Surrogate-model predictions

crystal & functional & remark & interfacial work of separation [J m⁻²] \\
\hline
Pm-3m ThTe(111) on Pnma SnSe(100) & ML-estimated r2SCAN+rVV10 & this method failed a lab check: work of separation & 1.62 \\
VRh$_{3}$(111) (Pm$\bar{3}$m)/Rb$_{2}$S(111) (Fm$\bar{3}$m) & ML-estimated r2SCAN+rVV10 & this method failed a lab check: work of separation & 0.53 \\
YGe$_{3}$(010) (Cmcm)/GaAs(100) (F$\bar{4}$3m) & ML-estimated r2SCAN+rVV10 & this method failed a lab check: work of separation & 2.27 \\
Fm-3m Au(111) on I4/mcm Ta2Si(112) & ML-estimated r2SCAN+rVV10 & - & 3.25 \\
Zn(0001) on KCl(001) (rock salt structure) & ML-estimated r2SCAN+rVV10 & this method failed a lab check: a work of adhesion's change between two substrates & 0.29 \\
YPo(100) (Fm$\bar{3}$m)/PdCoO$_{2}$(01$\bar{1}$2) (R$\bar{3}$m) & ML-estimated r2SCAN+rVV10 & - & 2.29 \\
PtIn$_{2}$(111) (Fm$\bar{3}$m)/Co(111) (Fm$\bar{3}$m) & ML-estimated r2SCAN+rVV10 & - & 2.08 \\
I4/mmm In(101) on Pbca ZnSb(001) & ML-estimated r2SCAN+rVV10 & this method failed a lab check: work of separation & 0.72 \\
P-3m1 Ta2C(0001) on Fm-3m LaMg3(111) & ML-estimated r2SCAN+rVV10 & - & 3.01 \\
Mo$_{5}$Si$_{3}$(100) (I4/mcm)/SmRh(100) (Pm$\bar{3}$m) & ML-estimated r2SCAN+rVV10 & - & 4.52 \\
TlInSe$_{2}$(100) (I4/mcm)/La$_{2}$O$_{3}$(01$\bar{1}$1) (P$\bar{3}$m1) & ML-estimated r2SCAN+rVV10 & - & 0.4 \\
Fm-3m Ir(111) on P42/mnm ZnF2(110) & ML-estimated r2SCAN+rVV10 & this method failed a lab check: work of separation & 0.75 \\